monoclinic Lu2Pu3MgVO12 (C2) by ML-DFT-HSE06 -> predicted band-gap energy 2.18 eV
Na2Mg2OS2 (I4/mmm) by ML-DFT-HSE06 -> predicted band-gap energy 4.40 eV